Estimates, from a fitted model

Columns: ML-estimated elastic constant C11 [GPa]; ML-estimated Debye θ [K]; ML-estimated enthalpy of formation ΔH_f [eV/atom]; ML-estimated average volume per atom [Å³/atom]
LiBr0.08Cl0.92 49.1, 386, -2.1, 17.58
Nb$_{0.27}$Mo$_{0.73}$ 409, 424, -0.10, 16.10
YbNi$_5$Co$_{0.96}$B$_{0.04}$ 225, 357, -0.24, 12.75
Fe2Si3 330, 704, -0.34, 12.12
PbAl 68, 166, 0.06, 25.0
F$_2$ 6.3, 157, -0.22, 15.15
K$_4$Cl$_2$O 40.5, 243, -1.8, 28.8
K2RbCoF5 71, 303, -2.8, 16.94
Ru$_{0.97}$Ir$_{0.03}$ 554, 539, 0.01, 13.62
Ho2TeO2 193, 275, -3.3, 18.84
LaSnI$_3$ 40.6, 130, -1.3, 39.8
Au$_2$MnGa 118, 166, -0.25, 16.09
Mn$_{3.4}$Sn$_{0.6}$ 128, 344, -0.03, 14.31
DyO$_2$Br$_2$N (space group #139) 57, 177, -1.6, 21.5
Ru$_{0.09}$Ni$_{0.91}$ 281, 446, 0.01, 11.20
Cu$_4$GeTe$_2$S$_3$ 102, 265, -0.27, 20.6
Yb$_{0.13}$Er$_{0.87}$OCl 154, 271, -3.5, 17.86
AgRh (space group #221) 208, 282, 0.21, 15.25
Mn3Si2F14 85, 403, -3.2, 12.27
Sr$_2$PrBr$_7$ 48.4, 171, -2.4, 31.4
Na$_{0.06}$Ag$_{0.94}$I 32.0, 111, -0.36, 32.3
EuCrCu 82, 219, -0.03, 21.0
CsMgSb 48.2, 184, -0.69, 36.0
Os$_{0.96}$Pt$_{0.04}$ 714, 464, -0.01, 14.09